| Formula | Symmetry | Case | Theory | Remark | E_vac − E_VBM [eV] |
|---|---|---|---|---|---|
| NbCuO3 (11-1) | P21, No. 4 | - | ML-r²SCAN | - | 5.8 |
| HgDyRbTe3 (100) | Cmcm, No. 63 | - | ML-r2SCAN+D3 | 4f levels left out | 4.7 |
| ErNi2ScO5 | Cmc21 | (100) surface | ML-r²SCAN | 4f levels left out | 4.8 |
| K3SbTe3Se (11-20) | R3m, No. 160 | - | ML-r2SCAN+rVV10 | - | 3.9 |
| Fe2Sr3O6 (201) | Cc, No. 9 | - | ML-r2SCAN+U | - | 4.1 |
| SrZn2F6 | P-31m | (10-11) surface | ML-r²SCAN | - | 7.9 |
| Y2Mo3O12 (yttrium molybdate) | C2/c, No. 15 | (010) surface plane | ML-r²SCAN | - | 8.2 |
| La2SbO5 (100) | P-1, No. 2 | - | ML-r2SCAN+rVV10 | - | 5.2 |
| Al9KP4Se8 (001) | C2, No. 5 | - | ML-r²SCAN | - | 3.3 |
| MgCa4O5 (131) | C2/m, No. 12 | - | ML-r2SCAN+U | - | 4.4 |
| CNS | P212121 | (001) surface | ML-r2SCAN+D4 | - | 6.5 |
| In14Mg9GeS32 (010) | Cmm2, No. 35 | - | ML-r²SCAN | - | 6.3 |